Estimates for ideal, clean interfaces

ZrRh3(100) [Pm-3m] with a Ti2GaC(0001) [P63/mmc] overlayer by ML-predicted r²SCAN+rVV10 -> work of separation 5.72 J/m²